Learned estimates of DFT results for known or invented materials

ML-r2SCAN+rVV10 with HSE06 band edges predicts that tetragonal GeO₂(110) grown on tetragonal SnO₂(110) has a ΔE_v (film relative to the substrate) of 0.11 eV.
ML-r2SCANh gives Sn₃TiKSbSe₆O₂₉ (P1̄) (remark: without LO-TO splitting) a highest Γ-point phonon frequency of 1016 cm⁻¹.
ML-r²SCAN gives the Fe_Ge + Ge_Fe antisite pair in Fe₂TiGe₂ (I4/mmm) (charge: 0) a formation energy of a close antisite pair of 1.82 eV.
ML-r2SCAN+rVV10 gives cubic RbF(100) deposited on cubic C(100) (remark: this method failed a lab check) an interface separation energy of 0.27 J m-2.
ML-r2SCAN with HSE06 band edges predicts that Sm on Al's site in NaAlO2 (R-3m) (remark: further charges may be stable; 4f levels left out) has a (+1/0) defect level above the top of the valence band of 1.04 eV.
ML-r2SCAN+rVV10 predicts that cubic Li₂Te(110) deposited on trigonal SnS₂(0001) (remark: this method failed a lab check) has an interface separation energy of 0.20 J m-2.
ML-r²SCAN predicts that Ru₂NdO₅ (Pbam) has a bulk modulus K of 189 GPa.
an ML model of a dielectric-dependent hybrid + spin-orbit coupling gives the SrSn₀.₂₅Zr₀.₇₅O₃/LaScO₃ interface, (001) orientation, at the in-plane lattice constant of SrZr₀.₇₅Sn₀.₂₅O₃ (remark: this method failed a lab check) a ΔE_v (first layer relative to the second layer) of -0.58 eV.
ML-r2SCAN+rVV10 predicts that Au₂NaPSe₄ (I222) (at T = 300 K) has an isotopically pure lattice thermal conductivity of 0.67 W m-1 K-1.
an ML model of a dielectric-dependent hybrid + spin-orbit coupling gives Y0.5Bi0.5InO3/PbTiO3 on KTaO3(001) (remark: this method failed a lab check) a ΔE_c (second layer relative to the first layer) of -1.59 eV.
ML-r²SCAN predicts that a-Ge₀.₄₉Se₀.₃₄S₀.₁₇ (remark: a learned potential made the glass) has a zero-frequency dielectric constant of 19.1.
ML-r²SCAN gives the neutral V_Mo defect in Mo₂La₂S₇ (P2₁/c) (Mo-rich limit) a defect formation energy of 3.11 eV.